Ni(111)/HfSe2 monolayer by ML-r2SCAN+rVV10 -> unrelaxed work of separation W_sep 1.13 J/m^2
Zn(10-10)/TiS3 monolayer by ML-r2SCAN+rVV10 -> unrelaxed work of separation W_sep 0.45 J/m^2